Rough figures, taken from calculations and perturbed at random.

For the energy of segregation from the silicon interior to the interface for substitutional In on Ge or Si sites at the Si0.5Ge0.5/Si(111) interface (at a coverage of 1.95 × 10¹⁴ atoms cm⁻²) (remark: the alloy is an ordered stand-in), the approximate HSE06 hybrid DFT value is about -0.27 eV.
For the binding energy between a solute atom and a vacancy (positive if favourable) for Ru-vacancy-assisted migration of Ru-site Re in hcp Ru (P63/mmc, No. 194), the approximate r2SCAN meta-GGA value is -0.08 eV.
Evaluating the conduction band discontinuity ΔEc (positive if higher in ScAlN2) for PrScO3 (001) covered by ScAlN2 (010) [wurtzite (10-10)] (remark: 4f levels left out) with approximate r2SCAN+rVV10 with HSE06 band edges gives 1.0 eV.
In this work, the three-dimensional migration energy for diffusion of interstitial Sb in rock-salt MgO (Fm-3m, No. 225, q=-1) at the approximate r2SCAN meta-GGA level is 0.4 eV.
For reference, the approximate r2SCAN meta-GGA E_bind (positive means attraction) for Cl_S[0] + Se_S[0] -> (Cl_S–Se_S)[0] for Cl on S's site next to Se on S's site in 2H-MoS2 (P63/mmc) (remark: Cl_S–Se_S(0) has its parts in two layers) is 0.1 eV.
According to approximate r2SCAN meta-GGA, the lowest energy found relative to the nearest-neighbour configuration for defects 4.54 Å apart in charge state -2 for the Ba–Ti complex (Ba_Hf–Ti_Hf) in monoclinic HfO2 equals 0.79 eV.
Checked the approximate HSE06 hybrid DFT metastable Ec − ε(2+/1+) for the N–Ta complex (N_O–Ta_Hf) in monoclinic HfO2 (P21/c, No. 14) and got 3.58 eV.
We consider Rh-vacancy-assisted migration of Rh-site Ga in fcc Rh (Fm-3m, No. 225), for which the approximate r2SCAN meta-GGA three-dimensional migration energy is 1.66 eV.
